ML estimates for real and hypothetical materials

| compound | case | functional | remark | midgap formation energy [eV] |
|---|---|---|---|---|
| hexagonal Nd$_{2}$O$_{3}$ | vacancy on the neodymium sublattice, in the growth that favours it most | ML-r²SCAN with HSE06 band edges | further charges may be stable | 0.99 |